Rough figures, taken from calculations and perturbed at random.

If you need the lowest energy found relative to the nearest-neighbour configuration for defects 4.5 Å apart in charge state -3 for the zinc-lithium pair (Zn<sub>Ga</sub>–Li<sub>Ga</sub>) in hexagonal GaN, approximate r²SCAN gives about -0.46 eV.
Method: approximate r²SCAN; property: lowest energy found relative to the nearest-neighbour configuration for defects 3.56 Å apart in charge state 0; structure: the sulfur-magnesium pair (S<sub>C</sub>–Mg<sub>C</sub>) in cubic diamond (C); value: about 3.36 eV.
Here the lowest energy found relative to the nearest-neighbour configuration for defects 3.69 Å apart in charge state 0 for the fluorine-aluminum pair (F<sub>O</sub>–Al<sub>Zr</sub>) in ordered Hf<sub>0.5</sub>Zr<sub>0.5</sub>O<sub>2</sub> (Pc, No. 7, an ordered alloy) is given by approximate r²SCAN as about 0.3 eV.
With the approximate r²SCAN functional, the lowest energy found relative to the nearest-neighbour configuration for defects 4.9 Å apart in charge state +2 for the silicon-sulfur pair (Si<sub>In</sub>–S<sub>P</sub>) in zinc-blende InP works out to -0.4 eV.
